Machine-learning estimates, not calculations

Task: estimate the surrogate hybrid DFT (HSE06) result for Sc on Al's site next to interstitial Fe in wurtzite AlN (space group P63mc).
Answer: binding energy (EF at the VBM, positive if bound) 0.19 eV

Q: What does surrogate hybrid DFT (HSE06) give for a complex of germanium on the zirconium site and interstitial copper (Ge(Zr)–Cu(i)) in monoclinic O2Zr (space group P21/c) (remark: shallow levels aren't counted)?
A: The (2+/3+) thermodynamic transition level below the conduction band edge is 4.75 eV.

Q: What does surrogate DFT (r2SCAN) give for migration of the ruthenium interstitial in ordered zinc blende Si0.5Ge0.5 (+1 charge state)?
A: The migration barrier is 0.99 eV.

Task: estimate the surrogate hybrid DFT (HSE06) result for a complex of molybdenum on the hafnium site and niobium on the hafnium site (Mo(Hf)–Nb(Hf)) in orthorhombic HfO2 (space group Pca21) (remark: shallow levels aren't counted).
Answer: (7-/5-) thermodynamic transition level above the valence band edge 6.06 eV

Task: estimate the ML-hybrid DFT (HSE06) result for a complex of calcium on the aluminum site and an oxygen interstitial (Ca(Al)–O(i)) in alpha-Al2O3 (space group R-3c).
Answer: binding energy (Ca(Al)^0 + O(i)^1+ → (Ca(Al)–O(i))^1+, positive if bound) 1.24 eV

Task: estimate the ML-predicted hybrid DFT (HSE06) result for a complex of gallium on the calcium site and interstitial hydrogen (Ga(Ca)–H(i)) in cubic CaF2.
Answer: binding energy (Ga(Ca)^1+ + H(i)^1+ → (Ga(Ca)–H(i))^2+, positive if bound) 0.07 eV

Task: estimate the estimated DFT (r2SCAN) result for migration of the chromium interstitial in rutile GeO2 (+2 charge state).
Answer: migration barrier 1.14 eV

Q: What does ML-predicted hybrid DFT (HSE06) give for a complex of niobium on the gallium site and scandium on the indium site (Nb(Ga)–Sc(In)) in monoclinic GaInO4Zn (space group P2/m) (an ordered alloy)?
A: The binding energy (Nb(Ga)^2+ + Sc(In)^0 → (Nb(Ga)–Sc(In))^2+, positive if bound) is 0.15 eV.

Task: estimate the surrogate hybrid DFT (HSE06) result for a complex of interstitial carbon and interstitial sodium (C(i)–Na(i)) in Ge.
Answer: binding energy (C(i)^1- + Na(i)^1+ → (C(i)–Na(i))^0, positive if bound) 0.84 eV

Q: What does estimated hybrid DFT (HSE06) give for a complex of selenium on the oxygen site and tin on the indium site (Se(O)–Sn(In)) in c-In2O3?
A: The binding energy (Fermi level at the host's own trapped hole's level, positive if bound) is -1.91 eV.

Q: What does ML-predicted hybrid DFT (HSE06) give for migration of the silicon interstitial in AlAs (neutral)?
A: The migration barrier is 1 eV.

Task: estimate the ML-predicted hybrid DFT (HSE06) result for Zn-site B paired with Zn-site In in B4 ZnO.
Answer: binding energy (neutral pair from neutral constituents, positive if bound) -0.36 eV

Task: estimate the ML-hybrid DFT (HSE06) result for a complex of arsenic on the molybdenum site and beryllium on the molybdenum site (As(Mo)–Be(Mo)) in 2H-MoS2.
Answer: binding energy (As(Mo)^1- + Be(Mo)^1- → (As(Mo)–Be(Mo))^2-, positive if bound) 0.42 eV

Q: What does estimated hybrid DFT (HSE06) give for Al on B's site next to I on N's site in h-BN (space group P63/mmc) (remark: shallow levels aren't counted)?
A: The (1+/2+) thermodynamic transition level above the valence band edge is 2.46 eV.

Q: What does ML-estimated hybrid DFT (HSE06) give for a complex of beryllium on the silicon site and iron on the zirconium site (Be(Si)–Fe(Zr)) in tetragonal O4SiZr (space group I41/amd) (remark: shallow levels aren't counted)?
A: The (4-/3-) thermodynamic transition level above the valence band edge is 5.26 eV.

Task: estimate the ML-predicted DFT (r2SCAN) result for migration of the indium interstitial in 3C-CSi (+3 charge state).
Answer: migration barrier 3.26 eV

Q: What does surrogate hybrid DFT (HSE06) give for a complex of silicon on the gallium site and interstitial nickel (Si(Ga)–Ni(i)) in β-Ga2O3 (space group C2/m) (remark: shallow levels aren't counted)?
A: The (2+/3+) thermodynamic transition level above the valence band edge is 2.18 eV.

Q: What does ML-estimated hybrid DFT (HSE06) give for interstitial K next to interstitial N in zinc-blende GaAs (space group F-43m) (remark: shallow levels aren't counted)?
A: The (0/1+) thermodynamic transition level above the valence band edge is 0.25 eV.

Task: estimate the ML-predicted hybrid DFT (HSE06) result for a complex of sulfur on the oxygen site and tantalum on the titanium site (S(O)–Ta(Ti)) in anatase O2Ti.
Answer: binding energy (S(O)^7+ + Ta(Ti)^1+ → (S(O)–Ta(Ti))^8+, positive if bound) -0.79 eV

Q: What does surrogate hybrid DFT (HSE06) give for a complex of tellurium on the nitrogen site and interstitial vanadium in GaN?
A: The binding energy (Te(N)^1+ + vanadium(i)^0 + e⁻ → (Te(N)–vanadium(i))^0, positive if bound) is 0.47 eV.

Q: What does ML-hybrid DFT (HSE06) give for Al on La's site next to Ta on La's site in hexagonal La2O3 (space group P-3m1)?
A: The binding energy (neutral pair from neutral constituents, positive if bound) is 0.33 eV.

Task: estimate the ML-hybrid DFT (HSE06) result for a complex of tungsten on the zirconium site and a missing hafnium atom (W(Zr)–V(Hf)) in monoclinic ordered Hf0.5Zr0.5O2 (space group Pc) (an ordered alloy) (remark: shallow levels aren't counted).
Answer: (3-/2-) thermodynamic transition level below the conduction band edge 1.62 eV

Q: What does estimated hybrid DFT (HSE06) give for a complex of interstitial carbon and interstitial manganese (C(i)–Mn(i)) in tetragonal O3SrTi (space group I4/mcm) (remark: shallow levels aren't counted)?
A: The (1+/2+) thermodynamic transition level below the conduction band edge is 0.84 eV.

Task: estimate the ML-DFT (r2SCAN) result for migration of the Cu(Al)–V(Al) pair in Al.
Answer: migration barrier 0.75 eV